{"compound": "Bi2Al4O9(100) grown on CuScS2(11-20)", "method": "ML-r²SCAN+rVV10 with HSE06 band edges", "valence offset (film less substrate) [eV]": -1.9}
{"compound": "Rb2ScNbTeS3F7 (0001)", "space_group": "P6_3/mmc", "method": "ML-DFT-r2SCAN", "surface energy [J/m²]": 0.2}
{"compound": "CaIrIn5", "space_group": "P4/mmm", "method": "ML-DFT-r2SCAN", "resistivity at 300 K [μΩ cm]": 15}
{"compound": "Ti2AuIn (010)", "space_group": "Pmmn", "method": "ML-DFT-r2SCAN", "surface energy [J/m²]": 1.4}
{"compound": "O in Cu at 750 K", "method": "ML-DFT-r2SCAN", "free energy of segregation to grain boundaries [eV]": -0.8}
{"compound": "Sr6CdIn6HgS17", "space_group": "P1", "method": "ML-DFT-HSE06", "electronic permittivity": 5.1}
{"compound": "BaIn2Te2S2", "space_group": "C2", "method": "ML-r²SCAN+rVV10", "shear modulus [GPa]": 14}
{"compound": "Zr10ON10", "space_group": "R-3m", "method": "ML-DFT-r2SCAN", "estimated band gap [eV]": 0.0}
{"compound": "Mn2Ti7Nb2Bi9", "space_group": "P4/nmm", "method": "ML-DFT-r2SCAN", "shear modulus [GPa]": 24}
{"compound": "DyRu4B", "space_group": "P6/mmm", "method": "ML-DFT-r2SCAN", "bulk modulus [GPa]": 222}
{"compound": "AgCaSiO2(BO3)", "space_group": "Cmm2", "method": "ML-DFT-PBEsol", "estimated band gap [eV]": 2.0}
{"compound": "I41/amd Zr9S2(101) on R-3c Al6Ge5(10-11)", "method": "ML-r²SCAN+rVV10 with HSE06 band edges", "remark": "this method failed a lab check", "electron barrier [eV]": 0.5}
{"compound": "Sb", "space_group": "R-3m", "system": "dilute Ge solute", "method": "ML-r²SCAN+rVV10", "heat of solution from its element [eV]": 0.3}
{"compound": "SrB2As2O7", "space_group": "R32", "method": "ML-DFT-HSE06", "electronic permittivity": 3.0}
{"compound": "MgCoMo4O8", "space_group": "F-43m", "method": "ML-DFT-r2SCAN", "mean electron mass [electron masses]": 4}
{"compound": "VRh/InP(001) interface", "method": "ML-r²SCAN with HSE06 band edges", "remark": "this method failed a lab check", "electron barrier [eV]": 0.4}
{"compound": "PaAlC2", "space_group": "P3m1", "method": "ML-DFT-HSE06", "estimated band gap [eV]": 1.4}
{"compound": "Na2ScB6IO15", "space_group": "P-42m", "system": "temperature: 300", "method": "ML-DFT-r2SCAN", "mean lattice thermal conductivity with one isotope of each element at 300 K by the Boltzmann equation in r2SCAN [W/(m K)]": 2.7}
{"compound": "Be4Sb2Te3 (113)", "space_group": "P-4m2", "system": "from the bulk band edges", "method": "ML-DFT-HSE06", "ionization potential [eV]": 5.2}
{"compound": "BiScO2 (11-20)", "space_group": "R-3m", "method": "ML-DFT-r2SCAN", "work function [eV]": 3.5}
{"compound": "Mg5Ni25P6N4", "space_group": "P6_3mc", "method": "ML-DFT-r2SCAN", "energy of formation [eV per atom]": -0.4}
{"compound": "melt-quenched amorphous AlBPOx (Al:B:P = 48:37:15)", "method": "ML-r²SCAN+rVV10", "remark": "a learned potential made the glass", "Young's modulus [GPa]": 74}
{"compound": "melt-quenched amorphous Ge–P–Te–S (5 at.% Ge, 14 at.% P, 40 at.% Te and 41 at.% S)", "method": "ML-r²SCAN+rVV10", "remark": "a learned potential made the glass", "density [g/cm³]": 3.9}
{"compound": "La3MnZn12Co2Ag12", "space_group": "F222", "system": "(010) surface", "method": "ML-DFT-r2SCAN", "work function [eV]": 3.9}